Surrogate-model predictions

[ML-estimated r²SCAN+rVV10] orthorhombic Ir₃Si₄ (100) on a cubic NdSe (100) substrate: work of separation (WoS) = 1.9 J m⁻²